Surrogate-model predictions for materials that may not exist.

Crystal; Space group; System; Theory; Remark; Result
YVF7; P21/c, monoclinic; V–Y exchange defect, charge: 0; ML-r2SCAN+U; -; energy to exchange two nearby atoms 2.27 eV
ScCe3N4 (001) surface; C2/m, monoclinic; -; ML-r2SCAN; -; work function 2.38 eV
Rb3Y3PuSe8; R-3m, rhombohedral; Se vacancy defect, at the allowed chemical potentials that minimize its formation energy; ML-r2SCAN+rVV10 with HSE06 band edges; further charges may be stable; formation energy with Fermi level in mid gap 0.67 eV
KCl(100)/Ge(110) heterostructure; -; -; ML-r2SCAN+rVV10 with HSE06 band edges; -; valence offset (film less substrate) -3.33 eV
Y4Te4W9Se20; C2/m, monoclinic; -; ML-r2SCAN+rVV10; -; hole mass 1.14 m_e
a-Sn21.5Si7.3In3.5Zn2.4O65.3; -; -; ML-r2SCAN+rVV10; a learned potential made the glass; Young's modulus 107 GPa
monolayer WS2 on AuIn2(111); -; -; ML-r2SCAN+rVV10; -; unrelaxed work of separation 0.40 J/m²
Mn4NbV3As4O24; P42nm, tetragonal; -; ML-HSE06; -; estimated band gap 2.00 eV